{"compound": "SiFeO3(0 1 2) surface", "space_group": "Pcca, orthorhombic", "method": "ML-r²SCAN+U", "valence band maximum below the vacuum level [eV]": 5.34}
{"compound": "Y4Se3SCl4(0 1 0) surface", "space_group": "P2/c, monoclinic", "method": "ML-r²SCAN+D4", "valence band maximum below the vacuum level [eV]": 6.32}
{"compound": "NdBi2O4Cl", "space_group": "P4/mmm", "system": "(001) surface", "method": "ML-r²SCAN+rVV10", "remark": "4f levels left out", "valence band maximum below the vacuum level [eV]": 6.99}
{"compound": "TeO2(2 2 1) surface", "space_group": "Pbcn, orthorhombic", "method": "ML-r²SCAN+D4", "valence band maximum below the vacuum level [eV]": 6.18}
{"compound": "K2NaGaP2", "space_group": "Ibam", "system": "(010) surface", "method": "ML-r²SCAN+rVV10", "valence band maximum below the vacuum level [eV]": 2.05}
{"compound": "TlAlO3", "space_group": "Pnma", "system": "(011) surface", "method": "ML-DFT (r2SCAN)", "valence band maximum below the vacuum level [eV]": 6.68}
{"compound": "La2HfNbO3N3", "space_group": "P21", "system": "(100) surface", "method": "ML-DFT (r2SCAN)", "valence band maximum below the vacuum level [eV]": 4.79}
{"compound": "Ba4Sn2TaVO13(1 0 0) surface", "space_group": "P2_1, monoclinic", "method": "ML-DFT (r2SCAN)", "valence band maximum below the vacuum level [eV]": 5.36}
{"compound": "LaDyS3", "space_group": "Pnma", "system": "(100) surface", "method": "ML-DFT (r2SCAN)", "remark": "4f levels left out", "valence band maximum below the vacuum level [eV]": 6.14}
{"compound": "Ba4Nb2TeO12(10-14) surface", "space_group": "R3m, rhombohedral", "method": "ML-r²SCAN+U+rVV10", "valence band maximum below the vacuum level [eV]": 5.09}
{"compound": "GaAl2BN4", "space_group": "P42/mmc", "system": "(112) surface", "method": "ML-DFT (r2SCAN)", "valence band maximum below the vacuum level [eV]": 5.15}
{"compound": "CdAl2SiAs4", "space_group": "I-42m", "system": "(103) surface", "method": "ML-r²SCAN+rVV10", "valence band maximum below the vacuum level [eV]": 5.42}
{"compound": "KLiCd3O4(1 0 1) surface", "space_group": "P4/n, tetragonal", "method": "ML-DFT (r2SCAN)", "valence band maximum below the vacuum level [eV]": 4.38}
{"compound": "CaY2S4(0 1 0) surface", "space_group": "Cmcm, orthorhombic", "method": "ML-DFT (r2SCAN)", "valence band maximum below the vacuum level [eV]": 5.73}
{"compound": "Bi2Cu(SeO3)4(1 0 0) surface", "space_group": "P2_1/c, monoclinic", "method": "ML-r²SCAN+U+rVV10", "valence band maximum below the vacuum level [eV]": 6.95}
{"compound": "InSiO3(2 0 -1) surface", "space_group": "C2/m, monoclinic", "method": "ML-DFT (r2SCAN)", "valence band maximum below the vacuum level [eV]": 6.29}
{"compound": "Rb3TlI4", "space_group": "R-3m", "system": "(01-18) surface", "method": "ML-r²SCAN+rVV10", "valence band maximum below the vacuum level [eV]": 5.50}
{"compound": "RaLaFe2O5(0 1 0) surface", "space_group": "Pbam, orthorhombic", "method": "ML-r²SCAN+rVV10", "valence band maximum below the vacuum level [eV]": 3.12}
{"compound": "CH6N2OS(1 0 1) surface", "space_group": "P2_1/c, monoclinic", "method": "ML-r²SCAN+U+rVV10", "valence band maximum below the vacuum level [eV]": 5.70}
{"compound": "Cs2NF5(0 1 0) surface", "space_group": "P2_1/m, monoclinic", "method": "ML-DFT (r2SCAN)", "valence band maximum below the vacuum level [eV]": 6.58}
{"compound": "CuCoSiTe4(1 0 0) surface", "space_group": "I-4, tetragonal", "method": "ML-r²SCAN+rVV10", "valence band maximum below the vacuum level [eV]": 4.93}
{"compound": "SrZn5P4", "space_group": "P-3m1", "system": "(10-12) surface", "method": "ML-r²SCAN+rVV10", "valence band maximum below the vacuum level [eV]": 4.02}
{"compound": "K3MgGaSb4Te7", "space_group": "R3m", "system": "(11-20) surface", "method": "ML-r²SCAN+rVV10", "valence band maximum below the vacuum level [eV]": 4.33}
{"compound": "Sc4Ag4F27(0 0 1) surface", "space_group": "P-1, triclinic", "method": "ML-DFT (r2SCAN)", "valence band maximum below the vacuum level [eV]": 9.09}
{"compound": "Si2Ru2Se3S3O2(0 1 0) surface", "space_group": "P2_1, monoclinic", "method": "ML-r²SCAN+rVV10", "valence band maximum below the vacuum level [eV]": 5.64}
{"compound": "Cs2CaCl4(0 1 0) surface", "space_group": "Pnma, orthorhombic", "method": "ML-DFT (r2SCAN)", "valence band maximum below the vacuum level [eV]": 6.94}
{"compound": "AgCl(1 0 0) surface", "space_group": "C2/c, monoclinic", "method": "ML-r²SCAN+rVV10", "valence band maximum below the vacuum level [eV]": 6.06}
{"compound": "CuHf3N3Se2(01-12) surface", "space_group": "R-3m, rhombohedral", "method": "ML-r²SCAN+rVV10", "valence band maximum below the vacuum level [eV]": 4.83}
{"compound": "Ba4ZrSe6(10-11) surface", "space_group": "R-3c, rhombohedral", "method": "ML-DFT (r2SCAN)", "valence band maximum below the vacuum level [eV]": 4.27}
{"compound": "Al3O4F(1 1 1) surface", "space_group": "C2/c, monoclinic", "method": "ML-DFT (r2SCAN)", "valence band maximum below the vacuum level [eV]": 7.10}
{"compound": "Ca4YAsS4(1 0 7) surface", "space_group": "Immm, orthorhombic", "method": "ML-DFT (r2SCAN)", "valence band maximum below the vacuum level [eV]": 3.88}
{"compound": "CaBeO2(1 0 1) surface", "space_group": "I-42d, tetragonal", "method": "ML-r²SCAN+rVV10", "valence band maximum below the vacuum level [eV]": 4.40}